TaWS4 [P-6m2] by ML-r2SCAN+rVV10 -> real relative permittivity (n² − k²) at 633 nm 11.6
IrCdTe [P3m1, no. 156] by ML-r²SCAN -> real relative permittivity (n² − k²) at 633 nm 2.9
La3PdSi [P21/m, no. 11] by ML-r²SCAN -> real relative permittivity (n² − k²) at 633 nm -2.3
Be2Co3 [I4/mmm, no. 139] by ML-r²SCAN -> real relative permittivity (n² − k²) at 633 nm -6.0
Sr3Ni4Sn4 [I-43m, no. 217] by ML-r²SCAN -> real relative permittivity (n² − k²) at 633 nm -1.8
SrCaHf2 [Amm2, no. 38] by ML-r²SCAN -> real relative permittivity (n² − k²) at 633 nm -1.2
Zn8Cu3Sn4Rh12 [Fm-3m, no. 225] by ML-r²SCAN -> real relative permittivity (n² − k²) at 633 nm -1.9
Sr2Gd3MnGe3Pd13 [Cmmm, no. 65] by ML-r²SCAN -> real relative permittivity (n² − k²) at 633 nm -0.9
Y2IrCuC [P4/mmm] by ML-r²SCAN -> real relative permittivity (n² − k²) at 633 nm 2.6
NbPt8Ga2 [C2/m, no. 12] by ML-r²SCAN -> real relative permittivity (n² − k²) at 633 nm 3.2
Hf3RhIr2Mn3 [P-62m, no. 189] by ML-r²SCAN -> real relative permittivity (n² − k²) at 633 nm 3.5
Pd2InGe3 [Cmmm, no. 65] by ML-r²SCAN -> real relative permittivity (n² − k²) at 633 nm -8.4
Sr3PdPt6Au2 [P4/mmm] by ML-r²SCAN -> real relative permittivity (n² − k²) at 633 nm -4.2
CaMgCu2Ge2 [P-3m1, no. 164] by ML-r²SCAN -> real relative permittivity (n² − k²) at 633 nm 0.8
Zn10Sn4O3 [I4/mmm] by ML-r²SCAN -> real relative permittivity (n² − k²) at 633 nm -4.2
Cr3N2 [P-3m1, no. 164] by ML-r²SCAN -> real relative permittivity (n² − k²) at 633 nm 3.8
Rb5InHg4F13 [P-62m] by ML-r²SCAN -> real relative permittivity (n² − k²) at 633 nm 2.0
CaAg2Al [Pnma, no. 62] by ML-r²SCAN -> real relative permittivity (n² − k²) at 633 nm -9.7
Ba4SrInAl5 [P-3m1, no. 164] by ML-r²SCAN -> real relative permittivity (n² − k²) at 633 nm 0.1
Lu4Pa3Bi6As6 [P4/nmm, no. 129] by ML-r²SCAN -> real relative permittivity (n² − k²) at 633 nm 5.6
La5As10Ru3Rh2 [P4/m, no. 83] by ML-r²SCAN -> real relative permittivity (n² − k²) at 633 nm 5.9
YRhSi [P213, no. 198] by ML-r²SCAN -> real relative permittivity (n² − k²) at 633 nm 0.7
TlZr2Rh2 [I4/mmm, no. 139] by ML-r²SCAN -> real relative permittivity (n² − k²) at 633 nm 6.9
Hf2WAu2ZnGe2 [P-4m2] by ML-r²SCAN -> real relative permittivity (n² − k²) at 633 nm 6.8
Sr2ScPd4Bi3 [P-4m2, no. 115] by ML-r2SCAN+rVV10 -> real relative permittivity (n² − k²) at 633 nm -0.7
VAs [P63/mmc, no. 194] by ML-r²SCAN -> real relative permittivity (n² − k²) at 633 nm 5.2
ScCu9Rh3 [P-421m, no. 113] by ML-r²SCAN -> real relative permittivity (n² − k²) at 633 nm -6.4
PdSb3 [Pmm2, no. 25] by ML-r2SCAN+rVV10 -> real relative permittivity (n² − k²) at 633 nm -8.3
Ca2Cu2Al [C2/c] by ML-r²SCAN -> real relative permittivity (n² − k²) at 633 nm -12.8
SrPdAl [P3m1, no. 156] by ML-r²SCAN -> real relative permittivity (n² − k²) at 633 nm -8.8
Ir2CuSn [Fm-3m] by ML-r²SCAN -> real relative permittivity (n² − k²) at 633 nm -0.5
SnHf2Y [P4/mmm, no. 123] by ML-r²SCAN -> real relative permittivity (n² − k²) at 633 nm -3.1